{"formula": "Ti2Al9Sn2Sb6P7", "sg": "C2", "case": "(101) surface", "xc": "ML-r2SCAN+rVV10", "surface energy [J/m2]": 0.89}
{"formula": "NiGa2SnS6", "sg": "P1", "xc": "ML-HSE", "electronic permittivity": 6.03}
{"formula": "BaSrIn6", "sg": "P-6m2", "xc": "ML-r²SCAN", "bulk modulus [GPa]": 34.4}
{"formula": "V3Th", "sg": "Pm-3n", "case": "(100) face", "xc": "ML-r²SCAN", "work function [eV]": 3.31}
{"formula": "a-SiO2-Al2O3 (molar ratio 88.9:11.1)", "xc": "ML-HSE", "remark": "a learned potential made the glass", "estimated gap with tail states [eV]": 6.10}
{"formula": "Y2GeSe", "sg": "C2/c", "xc": "ML-HSE", "estimated band gap [eV]": 0.00}
{"formula": "amorphous SiO2/HfO2 gate stack with 10.9×10¹⁴ cations/cm² in its PoO_x dipole layer", "xc": "ML-r²SCAN", "remark": "a learned potential made the glass; this method failed a lab check; the HfO2 is largely crystalline", "threshold shift [V]": -0.844}
{"formula": "Au4AlS2", "sg": "P-3", "xc": "ML-r²SCAN", "shear modulus [GPa]": 19.1}
{"formula": "PbIn8O8", "sg": "Fm-3m", "case": "(100) face", "xc": "ML-r²SCAN", "surface energy [J/m2]": 0.45}
{"formula": "CoZrF6", "sg": "P-1", "xc": "ML-r2SCAN+U", "hole mass [m_e]": 33}
{"formula": "Sr3AlAs3", "sg": "P-1", "xc": "ML-r2SCAN+rVV10", "hole mass [m_e]": 1.15}
{"formula": "a-Al2O3–SiO2–TiO2 (42.9 mol% Al2O3, 30 mol% SiO2, 27.1 mol% TiO2)", "xc": "ML-r2SCAN+rVV10", "remark": "a learned potential made the glass", "density [g/cm³]": 3.11}
{"formula": "YGaSb2", "sg": "C2221", "xc": "ML-r2SCAN+rVV10", "shear modulus [GPa]": 42.1}
{"formula": "RhP2", "sg": "P21/c", "case": "nitrogen atom occupying a phosphorus lattice site (N_P), growth conditions giving the lowest defect formation energy", "xc": "ML-r2SCAN with HSE06 band edges", "remark": "further charges may be stable", "formation energy with Fermi level in mid gap [eV]": 2.52}
{"formula": "hexagonal BN(0001) grown on trigonal Ag2BaS2(0001)", "xc": "ML-r2SCAN+rVV10 with HSE06 band edges", "valence offset (film less substrate) [eV]": -1.68}
{"formula": "AgGdTe2", "sg": "R3m", "xc": "ML-HSE", "energy of formation [eV/atom]": -1.11}
{"formula": "BaSrAgB2O6", "sg": "P-1", "xc": "ML-HSE", "electronic permittivity": 3.92}
{"formula": "ordered Si0.5Ge0.5AgSeO", "sg": "R3m", "xc": "ML-HSE", "electronic permittivity": 5.88}
{"formula": "Ce6PaO12", "sg": "R-3", "xc": "ML-r²SCAN", "energy of formation [eV/atom]": -3.83}
{"formula": "Y(0001)/B-type pentoxide-structured Nb2O5(110) stack", "xc": "ML-r2SCAN+rVV10 with HSE06 band edges", "electron barrier [eV]": 0.33}
{"formula": "Sc8Mn5FeO25", "sg": "Pbcn", "xc": "ML-r2SCAN+U", "energy of formation [eV/atom]": -2.87}
{"formula": "NdMoN3", "sg": "R-3c", "case": "(01-12) face", "xc": "ML-r2SCAN+rVV10", "work function [eV]": 3.90}
{"formula": "CuPd(110)/tugarinovite-structured WO2(111) stack", "xc": "ML-r2SCAN+rVV10", "remark": "this method failed a lab check", "work of separation [J/m²]": 1.89}
{"formula": "Rb3W2Si2N8", "sg": "P-4m2", "xc": "ML-r²SCAN", "estimated band gap [eV]": 0.00}
{"formula": "Sr3MoO6", "sg": "P21/c", "case": "(112) face", "xc": "ML-r²SCAN", "ionization energy [eV]": 5.19}
{"formula": "ZrTe3 on Si(110)", "xc": "ML-r2SCAN with HSE06 band edges", "remark": "this method failed a lab check", "electron barrier [eV]": 0.46}
{"formula": "KBeP", "sg": "P4/nmm", "xc": "ML-r²SCAN", "bulk modulus [GPa]": 37.2}
{"formula": "PtTa on an a-SiO2 substrate", "xc": "ML-r²SCAN", "remark": "a learned potential made the glass; this method failed a lab check", "effective work function [eV]": 4.35}
{"formula": "K2Zn2ZrS5", "sg": "Cmcm", "case": "fluorine atom occupying a sulfur lattice site (F_S)", "xc": "ML-r2SCAN+rVV10 with HSE06 band edges", "remark": "further charges may be stable", "transition level above valence band (0/-1) [eV]": 2.03}
{"formula": "a-Te61Ge36As3", "xc": "ML-r2SCAN with HSE06's shift", "remark": "a learned potential made the glass; this method failed a lab check", "estimated Tauc gap [eV]": 0.43}
{"formula": "Y5Zn2CuSi2Pd16", "sg": "P-6m2", "xc": "ML-r²SCAN", "bulk modulus [GPa]": 138}
{"formula": "MgZn2S3", "sg": "Cc", "case": "tellurium atom occupying a sulfur lattice site (Te_S)", "xc": "an ML model of the study of a defect (r2SCAN, against HSE06's band edges, with one trapped carrier's self-interaction removed)", "remark": "further charges may be stable", "defect's formation energy in mid-gap, under the growth that favours it [eV]": 0.46}